Estimates, from a fitted model

# ML-estimated lattice constant a [Å]; ML-estimated thermal conductivity [W m⁻¹ K⁻¹]; ML-estimated formation energy [eV/atom]; ML-estimated fusion temperature [kelvin]
GdCo1.1Ni3.9 (P6/mmm, No. 191): 4.75 33 -0.27 1631
VNbTaWRu (Im-3m, No. 229): 4.26 37 -0.22 2237
InRuAu2 (Fm-3m, No. 225): 6.19 30 -0.02 1265
Mn0.8Al2Fe0.2O4 (Fd-3m, No. 227): 8.4 7.5 -3.1 2021
Cs4CdCl6 (R-3c, No. 167): 12.6 0.43 -2.1 880
Eu3AsCl3 (Pm-3m): 5.88 1.5 -2.3 1374
Mg(GaH4)2 (P-3m1): 6.5 4.5 0.00 336
Nd1.7Sr0.3NiO4 (I4/mmm, No. 139): 4.17 2.4 -2.9 2165
V2O (Pa-3): 5.07 19 -1.4 2109
Cs5Ga5Sn (P-6m2, No. 187): 8.5 0.61 -0.28 761
GdB2Pd0.2Rh2.8 (P6/mmm, No. 191): 5.79 17 -0.71 2030
EuLa2FO4 (P4/mmm, No. 123): 4.16 2.7 -3.8 2237
Nd5Re3O16 (Pn-3n, No. 222): 7.5 2.7 -2.9 1897
ZnH6Sn (R-3): 7.2 2.1 0.24 342
CuAu2F8 (P4/mcc, No. 124): 6.7 1.5 -1.2 601
SbSnTe3 (R-3, No. 148): 5.96 0.55 -0.19 790
HoNiP (F-43m, No. 216): 4.78 13 -1.3 1849
LaSr0.48Ba0.52NiO4 (I4/mmm): 3.90 3.4 -2.7 1799
K3MgH5 (I4/mcm, No. 140): 7.0 3.4 -0.32 829
Fe3.67Ge0.33N0.95 (I4/mcm, No. 140): 5.78 6.7 -0.09 1289
Ag3Rh0.1Au0.9 (Pm-3n, No. 223): 5.95 140 -0.02 1175
BaCu2Si2 (I4/mmm, No. 139): 4.33 35 -0.33 1377
FeBiI4Te (I-4, No. 82): 8.6 0.50 -0.34 676
LiZn2InSe4 (F-43m): 5.84 3.7 -0.9 1335
PrSe2Zn2 (I4/mmm, No. 139): 4.19 1.7 -1.2 1550
Cs3Bi1.82Lu0.18Br9 (P-3m1): 8.6 0.23 -1.4 956
Mg2NiTl (Fm-3m): 6.8 43 -0.14 857
SrScAlO4 (R-3m, No. 166): 4.58 3.5 -3.6 2036
EuCo1.9Ni0.1As2 (I4/mmm): 3.96 10 -0.70 1472
La3NiO (Pm-3m, No. 221): 4.96 15 -1.3 1353
Ti5Si2.76Al0.24 (P63/mcm, No. 193): 7.6 11 -0.76 2276
Zr3Ga4Co2 (P63/mmc, No. 194): 6.8 7.1 -0.64 1620